Machine-learning estimates, not calculations

ML-HSE06 run on corundum (Al2O3), nearest-neighbor pair of Ti replacing an Al atom and a Na atom occupying an Al site finished: pair binding energy (Na_Al(0) + Ti_Al(+1) → Na_Al–Ti_Al(+1)) = 0.57 eV
surrogate HSE06 run on zinc-blende InP, nitrogen replacing a phosphorus atom next to substitutional tin on the indium sublattice finished: binding energy for all-neutral constituents = 0 eV
ML-estimated HSE06 run on silicon, interstitial Cr next to interstitial O finished: binding energy of the complex formed via Cr_i(+1) + O_i(0) → Cr_i–O_i(+1) = 0.53 eV
ML-estimated HSE06 run on wurtzite AlN, Ge_Al-O_i complex finished: charge-conserving binding energy for Ge_Al(+1) + O_i(-2) → Ge_Al–O_i(-1) = 1.12 eV
estimated HSE06 run on HfZrO4 (Pc), nearest-neighbour pair of Na occupying one Hf site and the Ta_Hf substitutional defect, an ordered alloy finished: binding energy of the pair in charge state +1 = 0.24 eV
surrogate HSE06 run on 4H-SiC, complex of a single Bi atom replacing Si and Al substituting for C at nearest-neighbour separation finished: fixed-charge binding energy (q = +1) = 0.63 eV
ML-predicted HSE06 run on germanium, Co_Ge-Si_Ge complex finished: energy gain upon Co_Ge(0) + Si_Ge(0) → Co_Ge–Si_Ge(0) = 0.01 eV
surrogate HSE06 run on β-Si3N4, complex of titanium on the silicon site and an Y_Si substitution finished: binding energy evaluated at the conduction band's bottom = -0.87 eV